{"formula": "V4Ba9Sb2O24", "sg": "Pmma, #51", "xc": "ML-DFT-r2SCAN", "shear modulus μ [GPa]": 34.4}
{"formula": "FeInEu2O6", "sg": "P21212, #18", "xc": "ML-HSE06, on the structure from r²SCAN+U", "high-frequency dielectric constant": 4.67}
{"formula": "Ga67Fe33 metallic glass (2.547 g/cm3)", "xc": "ML-r²SCAN+rVV10", "remark": "a learned potential made the glass", "formation energy per atom [eV atom⁻¹]": 0.22}
{"formula": "Ca3Mg6Ga2Si2Pd8", "sg": "R3m, #160", "xc": "ML-DFT-r2SCAN", "shear modulus μ [GPa]": 29.5}